crystal, symmetry, theory, reflectance dip wavelength [nm]
Ir₈Ni₈Sc₇Ca, P4/mnc, ML-r²SCAN, 469
LaMgHfAg, P4mm, ML-r²SCAN, 559
AlMo₂N, R3m, ML-r²SCAN, 500
IrCo₄Ta₂Sc₂Mg₃, C2/m, ML-r²SCAN, 489
In₄Au₃Ba₂, Pnma, ML-r²SCAN, 514
MgRu₆Y₂, Fm-3m, ML-r²SCAN, 448
Y2Ir5B2, R-3m, ML-r²SCAN, 547
TiSb (titanium monoantimonide), Pmmn, ML-r2SCAN+rVV10, 462
Pt₅Ba₂Sb, I4mm, ML-r²SCAN, 502
Y6Ga6CoNi2Sn3, P-62m, ML-r²SCAN, 494
ordered BiSe₀.₂₅Te₀.₇₅, Pm-3m, ML-r2SCAN+rVV10, 576
Cr₂MoGe, P-3m1, ML-r²SCAN, 497
AgMnTa₂, P4/mmm, ML-r²SCAN, 509
Zn₂GaGeRuPt₄, F-43m, ML-r²SCAN, 524
Ba₂In₈Re₂SiPd₂Au₄, R-3m, ML-r²SCAN, 514
YSiSe, P4/nmm, ML-r²SCAN, 477